# Values estimated by a neural network for real and hypothetical materials (not calculations)

1. a-Co0.48Ti0.22Fe0.17Nb0.13: ML-DFT (r2SCAN) (remark: a learned potential made the glass) formation energy 0.0 eV/atom
2. amorphous Nb29Ga55S16: ML-r²SCAN+rVV10 (remark: a learned potential made the glass) formation energy -0.3 eV/atom
3. C69Si27H4 glass (density 2.715 g/cm³): ML-r²SCAN+rVV10 (remark: a learned potential made the glass) formation energy 0.5 eV/atom
4. melt-quenched amorphous S0.43Te0.29Ge0.18Sb0.1: ML-r²SCAN+rVV10 (remark: a learned potential made the glass) formation energy -0.1 eV/atom
5. melt-quenched amorphous silicon magnesium oxynitride (Si0.87Mg0.13O1.479N0.261): ML-r²SCAN+rVV10 (remark: a learned potential made the glass) formation energy -2.6 eV/atom
6. melt-quenched amorphous Hf0.39Ti0.36La0.25Ox: ML-r²SCAN+rVV10 (remark: a learned potential made the glass) formation energy -3.6 eV/atom
7. melt-quenched amorphous zirconium lutetium lead oxynitride (Zr0.47Lu0.36Pb0.17O0.66N0.66): ML-r²SCAN+rVV10 (remark: a learned potential made the glass) formation energy -2.4 eV/atom
8. melt-quenched amorphous Te0.67Al0.19W0.14: ML-r²SCAN+rVV10 (remark: a learned potential made the glass) formation energy -0.2 eV/atom
9. melt-quenched amorphous S0.42Nb0.24Se0.21Sb0.13: ML-r²SCAN+rVV10 (remark: a learned potential made the glass) formation energy -0.6 eV/atom
10. amorphous Zr44La29Ti14Co13 oxide: ML-r²SCAN+rVV10 (remark: a learned potential made the glass) formation energy -3.5 eV/atom
11. melt-quenched amorphous S0.43Sb0.41P0.16: ML-r²SCAN+rVV10 (remark: a learned potential made the glass) formation energy -0.1 eV/atom
12. melt-quenched amorphous Te0.78Ba0.15Ca0.07Ox: ML-r²SCAN+rVV10 (remark: a learned potential made the glass) formation energy -1.5 eV/atom
13. melt-quenched amorphous TiSnOx (Ti:Sn = 52:48): ML-r²SCAN+rVV10 (remark: a learned potential made the glass) formation energy -2.6 eV/atom
14. melt-quenched amorphous Al0.52In0.37Si0.11Ox: ML-r²SCAN+rVV10 (remark: a learned potential made the glass) formation energy -2.6 eV/atom
15. melt-quenched amorphous ZnMgOx (Zn:Mg = 59:41): ML-r²SCAN+rVV10 (remark: a learned potential made the glass) formation energy -2.0 eV/atom
16. melt-quenched amorphous As0.42Se0.39Ge0.11S0.08: ML-r²SCAN+rVV10 (remark: a learned potential made the glass) formation energy -0.1 eV/atom
17. melt-quenched amorphous Si0.53Ca0.23Na0.13Al0.11Ox: ML-r²SCAN+rVV10 (remark: a learned potential made the glass) formation energy -3.1 eV/atom
18. amorphous Hf43Ta36Nb14Al7 oxide: ML-r²SCAN+rVV10 (remark: a learned potential made the glass) formation energy -3.3 eV/atom
19. melt-quenched amorphous TiHfOx (Ti:Hf = 87:13): ML-r²SCAN+rVV10 (remark: a learned potential made the glass) formation energy -3.4 eV/atom
20. amorphous C44B23Ni33 at 3.011 g/cm³: ML-r²SCAN+rVV10 (remark: a learned potential made the glass) formation energy 0.4 eV/atom
21. amorphous Ge43Te44Sn13: ML-r²SCAN+rVV10 (remark: a learned potential made the glass) formation energy 0.0 eV/atom
22. amorphous Hf37Ta28Zr19Al16 oxide: ML-r²SCAN+rVV10 (remark: a learned potential made the glass) formation energy -3.4 eV/atom
23. a-Fe0.62B0.16Ni0.16Si0.06: ML-DFT (r2SCAN) (remark: a learned potential made the glass) formation energy 0.0 eV/atom
24. amorphous Hf57Al30K13 oxynitride with 40% N: ML-r²SCAN+rVV10 (remark: a learned potential made the glass) formation energy -2.6 eV/atom
25. a-Fe0.72B0.18Ni0.1: ML-DFT (r2SCAN) (remark: a learned potential made the glass) formation energy 0.0 eV/atom
26. melt-quenched amorphous Zn0.72Ga0.17Hf0.11Ox: ML-r²SCAN+rVV10 (remark: a learned potential made the glass) formation energy -2.0 eV/atom
27. melt-quenched amorphous Sb0.47Si0.27Ge0.17Te0.09: ML-r²SCAN+rVV10 (remark: a learned potential made the glass) formation energy 0.2 eV/atom
28. melt-quenched amorphous Zr0.82Ta0.09Al0.09Ox: ML-r²SCAN+rVV10 (remark: a learned potential made the glass) formation energy -3.6 eV/atom
29. a-Fe0.6P0.15Ta0.13Si0.12: ML-DFT (r2SCAN) (remark: a learned potential made the glass) formation energy -0.2 eV/atom
30. melt-quenched amorphous Al0.77Zr0.12Si0.11Ox: ML-r²SCAN+rVV10 (remark: a learned potential made the glass) formation energy -3.2 eV/atom
31. melt-quenched amorphous S0.52Te0.25Ge0.15Sb0.08: ML-r²SCAN+rVV10 (remark: a learned potential made the glass) formation energy -0.1 eV/atom
32. a-Fe0.5B0.28Co0.22: ML-DFT (r2SCAN) (remark: a learned potential made the glass) formation energy 0.0 eV/atom